| crystal | space group | theory | total (electronic + ionic) dielectric constant |
|---|---|---|---|
| Nd2TiGaPO9 | P-1 | ML-r2SCAN and HSE06 | 16 |
| WBaSr2N4 | Pmn21 | ML-DFT (r2SCAN) | 12 |
| LuRbSb2O7 | Ima2 | ML-DFT (r2SCAN) | 13 |
| MoCuO4 | P2/c | ML-PBEsol+U | 20 |
| YCl2 | Pbca | ML-r2SCAN and r2SCAN+rVV10 | 9 |
| K3SrMoRu3O12 | P-1 | ML-PBEsol+U | 36 |
| Al4InTl4KGe5O20 | P-4 | ML-hybrid DFT (HSE06) | 12 |
| Ni2HgF6 | P-31m | ML-r2SCAN+U and HSE06 | 7 |
| SnZnAl3P3O15 | P42/nnm | ML-DFT (r2SCAN) | 8 |
| NbLuO4 | C2/c | ML-DFT (r2SCAN) | 20 |
| AgK3B6O8F6 | P1 | ML-DFT (r2SCAN) | 5.3 |
| Lu2Ba3O5Te | P4/mmm | ML-DFT (r2SCAN) | 23 |